Estimated by a model fitted to DFT

- B2 VTc(110)/cubic TaN(100) junction: ML-predicted r2SCAN+rVV10 work of separation 3.87 J/m2
- orthorhombic Zr3AlN(010)/cubic TaC(100) junction: ML-predicted r2SCAN+rVV10 work of separation 3.44 J/m2
- Ti(0001) deposited on baddeleyite-type ZrO2(111): ML-predicted r2SCAN+rVV10 (remark: this method failed a lab check: a work of adhesion's change between two substrates) work of separation 2.8 J/m2
- bcc W(110)/monoclinic Sc2Si2O7(110) junction: ML-predicted r2SCAN+rVV10 (remark: this method failed a lab check: work of separation) work of separation 1.39 J/m2
- cubic ZrN(100)/triclinic HfZrO4(001) [baddeleyite (001)] junction: ML-predicted r2SCAN+rVV10 (remark: this method failed a lab check: work of separation) work of separation 2.05 J/m2
- cubic SrPd2(100)/cubic FeS2(100) junction: ML-predicted r2SCAN+rVV10 (remark: this method failed a lab check: work of separation) work of separation 1.74 J/m2
- tetragonal Ni3P(100)/fcc Cu(111) junction: ML-predicted r2SCAN+rVV10 work of separation 3.14 J/m2
- oP10-CrB4(101)/L12 NbIr3(100) junction: ML-predicted r2SCAN+rVV10 work of separation 5.32 J/m2